Values estimated by a neural network for materials that may not exist.

* CaTiO3(001) with a Sn(100) overlayer: ML-r2SCAN+rVV10 interfacial separation 2.30 Å
* MgCdSb2 (P2_12_12_1), 300 K: ML-DFT-r2SCAN median v_g of heat-carrying phonons 1.74 km/s